Estimates, from a fitted model

For each compound: ML-estimated highest phonon frequency [cm⁻¹]; ML-estimated Debye temperature θ_D [K]
HfCO4 (I4_1/a) | 1380 525